Estimates for ideal, clean interfaces

Pm-3m HfRu(100) on Pmn21 Cu2MgSiSe4(010)
functional: estimated r2SCAN+rVV10
remark: this method failed a lab check: work of separation
interfacial work of separation: 2.3 J/m2

Nb3Al2C(100)/Mn2Au(001)
functional: estimated r2SCAN+rVV10
interfacial work of separation: 3.7 J/m2

HfC(100)/Mg2Sn(110)
functional: estimated r2SCAN+rVV10
remark: this method failed a lab check: work of separation
interfacial work of separation: 1.4 J/m2

P6/mmm FeSn(0001) on F-43m AgI(111)B
functional: estimated r2SCAN+rVV10
remark: this method failed a lab check: work of separation
interfacial work of separation: 1.2 J/m2

Pm-3m LaZn(110) on Pnma Rb2ZnCl4(010)
functional: estimated r2SCAN+rVV10
remark: this method failed a lab check: work of separation
interfacial work of separation: 0.4 J/m2

P63/mmc Re(10-10) on Pmn21 Te2SO7(010)
functional: estimated r2SCAN+rVV10
remark: this method failed a lab check: work of separation
interfacial work of separation: 0.6 J/m2

Tb(0001)/YZn(110)
functional: estimated r2SCAN+rVV10
interfacial work of separation: 2.3 J/m2

Al4C3(0001)/SnSe2(0001)
functional: estimated r2SCAN+rVV10
interfacial work of separation: 0.4 J/m2

ZnSb2O6(100)/LaSF(001)
functional: estimated r2SCAN+rVV10
interfacial work of separation: 0.9 J/m2

Ce(001)–Ta2B(101) (CuAl2 type) interface
functional: estimated r2SCAN+rVV10
remark: this method has passed no lab check, and failed one on pairs that react
interfacial work of separation: 3.4 J/m2

TiSe2(0001)/Y4C5(100)
functional: estimated r2SCAN+rVV10
interfacial work of separation: 1.7 J/m2

Ti2InN(0001)/K(110)
functional: estimated r2SCAN+rVV10
interfacial work of separation: 1 J/m2